A fitted model's guesses for materials that may not exist (not simulated directly).

SrMnO2 [P63mc], (21-30) slab / ML-r²SCAN / ionization potential (IP) 2.78 eV
BC2N [Cm], (0 0 1) slab / ML-r²SCAN / ionization potential (IP) 5.52 eV
Ca3Bi2O6 [P-1], (1 0 -2) slab / ML-r2SCAN+U+rVV10 / ionization potential (IP) 4.72 eV
Ba2LaNbO6 [P21], (1 0 0) slab / ML-GGA-PBEsol / ionization potential (IP) 4.84 eV
Hf3Zr2Mn3Cu6S16 [Pc], (1 1 1) slab / ML-r²SCAN / ionization potential (IP) 5.10 eV
CsPd2Te3 [R-3m], (11-23) slab / ML-r²SCAN / ionization potential (IP) 4.35 eV
Rb3PbO2F2 [Immm], (107) surface / ML-r2SCAN+rVV10 / ionization potential (IP) 3.19 eV
VSBr [F-43m], (1 0 0) slab / ML-r2SCAN+rVV10 / ionization potential (IP) 5.53 eV
CaGeP2 [I-42d], (1 1 0) slab / ML-r²SCAN / ionization potential (IP) 4.52 eV
Bi2HfS5 [Pnma], (0 0 1) slab / ML-r²SCAN / ionization potential (IP) 6.17 eV
KBe4As3 [P4/mmm], (2 0 1) slab / ML-r²SCAN / ionization potential (IP) 3.78 eV
SrMn2Sb2 [I4/mmm], (1 0 3) slab / ML-r²SCAN / ionization potential (IP) 3.97 eV
RbZnBr3 [C2/c], (010) surface / ML-r2SCAN+rVV10 / ionization potential (IP) 6.73 eV
Cs2AsBr5 [P-1], (001) surface / ML-r2SCAN+rVV10 / ionization potential (IP) 5.95 eV
Y2Hf2O5Se2 [I4/mmm], (0 0 1) slab / ML-r²SCAN / ionization potential (IP) 6.63 eV
Cu2ZnIn2Se5 [C222], (0 1 1) slab / ML-r2SCAN+rVV10 / ionization potential (IP) 5.17 eV
K2Cd2AsI3 [P-4m2], (1 0 1) slab / ML-r2SCAN+rVV10 / ionization potential (IP) 4.67 eV
CdGa2SiN4 [I-42m], (1 0 2) slab / ML-r²SCAN / ionization potential (IP) 5.49 eV
AgAlTeSe [Cc], (1 1 -1) slab / ML-r²SCAN / ionization potential (IP) 5.64 eV
Ca3Hf2O7 [Cmcm], (1 0 0) slab / ML-r²SCAN / ionization potential (IP) 4.73 eV
LiCl [Fm-3m], (1 0 0) slab / ML-r²SCAN / ionization potential (IP) 7.45 eV
AcTaO4 [Pbca], (0 0 1) slab / ML-r²SCAN / ionization potential (IP) 6.04 eV
Sc2TiO5 [Pnma], (1 0 1) slab / ML-r²SCAN / ionization potential (IP) 6.65 eV
Ga8Si7CO28 [P1], (1-10) surface / ML-r²SCAN / ionization potential (IP) 7.72 eV